These calculated values have been blurred a little, so none is exact

Compound	Case	Functional	Remark	Binding energy (Mg_{Zr}[+1] + Y_{Zr}[+1] -> (Mg_{Zr}-Y_{Zr})[+2], energy released on pairing) [eV]
monoclinic ZrO2	Y–Mg defect pair (Y_{Zr}–Mg_{Zr})	approximate HSE	the host may rearrange around Mg_Zr–Y_Zr(+2); the host may rearrange around Mg_Zr(+1); the host may rearrange around Y_Zr(+1)	0.8